compound & symmetry & case & functional & polycrystalline lattice thermal conductivity (100 nm grain size) [W/m-K] \\
\hline
YS2 & C2/m & at 300 K & ML-DFT-r2SCAN & 5 \\
Cs₃AlO₃ & C2/m, monoclinic & at 300 K & ML-DFT-r2SCAN & 0.7 \\
RuSbS & P21/c & at 300 K & ML-DFT-r2SCAN & 9 \\
orthorhombic RbH₂AsO₄ & - & at 300 K & ML-DFT-r2SCAN & 1.0 \\
NiCoTa4O12 & C2/c & at 300 K & ML-r²SCAN+U & 3.5 \\
half-Heusler VCoGe & - & at 300 K & ML-DFT-r2SCAN & 20 \\
MgCr2O4 & Pmmn & at 300 K & ML-r²SCAN+U & 15 \\
Mg₂GeO₄ (magnesium orthogermanate) & P3̄m1, trigonal & at 300 K & ML-DFT-r2SCAN & 6 \\